A fitted model's guesses for materials that may not exist (not calculations):

Compound & Symmetry & Case & Method & Enthalpy of dissolution of the solute from its elemental form [eV] \\
\hline
hexagonal Ni & P6$_{3}$/mmc, hexagonal & isolated Mo impurity & ML-DFT (r2SCAN) & 0.02 \\